Machine-learning estimates, not calculations

Within ML-estimated r2SCAN+rVV10, cubic YPd$_3$(100) grown on cubic PbS(100) (remark: this method failed a lab check: work of separation) is found to have a work of separation of 2.08 J m⁻². Within ML-estimated r2SCAN+rVV10, tetragonal Ti$_3$Ge(110) grown on cubic Mo$_3$Ga(100) is found to have a work of separation of 4.32 J m⁻². Within ML-estimated r2SCAN+rVV10, orthorhombic Cr$_3$C$_2$(001) grown on orthorhombic FeAl$_3$Si$_2$(001) is found to have a work of separation of 3.79 J m⁻². hexagonal TaS$_2$(0001) grown on tetragonal YB$_4$(110) was studied in ML-estimated r2SCAN+rVV10, where its work of separation equals 1.92 J m⁻². Within ML-estimated r2SCAN+rVV10, tetragonal Nb$_3$Si(100) grown on cubic LaZn(100) is found to have a work of separation of 3.16 J m⁻². R-3c Ni3C(10-14) on P4/mmm K2PdCl4(001) was studied in ML-estimated r2SCAN+rVV10 (remark: this method failed a lab check: work of separation), where its work of separation equals 1.27 J m⁻². orthorhombic HfSi$_2$(001) grown on cubic BaMoO$_3$(100) was studied in ML-estimated r2SCAN+rVV10, where its work of separation equals 2.05 J m⁻². trigonal ZrTe$_2$(0001) grown on hexagonal NbGe$_2$(10-10) was studied in ML-estimated r2SCAN+rVV10, where its work of separation equals 1.1 J m⁻². P4/nmm ZrSiSe(001) on Fd-3m C(111) was studied in ML-estimated r2SCAN+rVV10 (remark: this method failed a lab check: work of separation), where its work of separation equals 1.73 J m⁻². Pm-3m MgPd(100) on P21/c Ba2TiO4(10-1) was studied in ML-estimated r2SCAN+rVV10 (remark: this method failed a lab check: work of separation), where its work of separation equals 1.15 J m⁻². Within ML-estimated r2SCAN+rVV10, tetragonal Pd$_4$S(110) grown on cubic Al(111) is found to have a work of separation of 4.29 J m⁻². cubic LiTl(111) grown on InSe(0001) (P-6m2) was studied in ML-estimated r2SCAN+rVV10 (remark: this method failed a lab check: work of separation), where its work of separation equals 0.58 J m⁻². Within ML-estimated r2SCAN+rVV10, P-3m1 Hf2N2S(0001) on P63mc AlN(0001)A is found to have a work of separation of 3.48 J m⁻². orthorhombic NiGe(011) grown on orthorhombic Ru$_5$Si$_3$(010) was studied in ML-estimated r2SCAN+rVV10, where its work of separation equals 3 J m⁻². orthorhombic BaSiO$_3$(001) grown on TiO$_2$(101) (I4$_1$/amd) was studied in ML-estimated r2SCAN+rVV10, where its work of separation equals 0.77 J m⁻². Within ML-estimated r2SCAN+rVV10, cubic ZrN(100) grown on hexagonal PbI$_2$(0001) (remark: this method failed a lab check: work of separation) is found to have a work of separation of 0.52 J m⁻².